Properties predicted by machine learning for known or invented materials:

| Formula | Symmetry | Method | Result |
|---|---|---|---|
| GdPd<sub>2</sub>Ag<sub>2</sub> | #174 | ML-r²SCAN | plasma frequency 4.04 eV |
| Nd3RuCl3 | P2/m, no. 10 | ML-r2SCAN+rVV10 | plasma frequency 1.29 eV |
| CaCuZn<sub>2</sub> | #63 | ML-r²SCAN | unscreened plasma frequency ω<sub>p</sub> from the r²SCAN functional 5.47 eV |
| AuGe<sub>2</sub>Te | #10 | ML-r²SCAN | plasma frequency 6.23 eV |
| NiPt2Zn | Cmmm | ML-r²SCAN | plasma frequency 6.38 eV |
| Rh2InSn2 | Pmmn | ML-r²SCAN | plasma frequency 4.67 eV |
| Co<sub>2</sub>IrHfN | #123 | ML-r²SCAN | plasma frequency 2.53 eV |
| Ti<sub>2</sub>Nb<sub>3</sub>Zn<sub>3</sub> | #47 | ML-r²SCAN | plasma frequency 3.47 eV |
| Sc<sub>4</sub>Co<sub>5</sub>Al | #123 | ML-r²SCAN | plasma frequency 3.10 eV |
| Hf5Fe4Ni | P4/mmm | ML-r²SCAN | plasma frequency 3.33 eV |
| V<sub>6</sub>WRu<sub>3</sub> | #11 | ML-r²SCAN | plasma frequency 3.89 eV |
| Ag<sub>5</sub>Sn<sub>15</sub>Te<sub>6</sub>Pd<sub>4</sub>Se<sub>18</sub> | #160 | ML-r2SCAN+rVV10 | plasma frequency 1.60 eV |
| Mg4Nb2C5 | C2/m | ML-r²SCAN | plasma frequency 2.75 eV |
| La<sub>2</sub>CoAs<sub>3</sub> | #71 | ML-r²SCAN | plasma frequency 2.40 eV |
| ZrNbGa<sub>4</sub> | #26 | ML-r²SCAN | plasma frequency 3.39 eV |
| RhPtGe2 | P21/m | ML-r²SCAN | plasma frequency 3.92 eV |
| BaRh<sub>2</sub>In<sub>2</sub> | #70 | ML-r²SCAN | plasma frequency 1.32 eV |
| Sc<sub>3</sub>Ru<sub>2</sub>PdIn<sub>3</sub> | #189 | ML-r²SCAN | plasma frequency 3.43 eV |
| TaGaMo<sub>2</sub> | #51 | ML-r²SCAN | plasma frequency 4.00 eV |
| Sc<sub>3</sub>PdPt<sub>2</sub>Ga<sub>3</sub> | #189 | ML-r²SCAN | plasma frequency 3.98 eV |
| LiPt<sub>2</sub>Ga<sub>4</sub> | #166 | ML-r²SCAN | plasma frequency 6.96 eV |
| Sr<sub>3</sub>InGaSi<sub>2</sub> | #44 | ML-r²SCAN | plasma frequency 2.48 eV |
| TeS | Cmcm | ML-r2SCAN+rVV10 | plasma frequency 7.00 eV |
| VCr<sub>4</sub>N<sub>2</sub>O | #113 | ML-r²SCAN | plasma frequency 2.46 eV |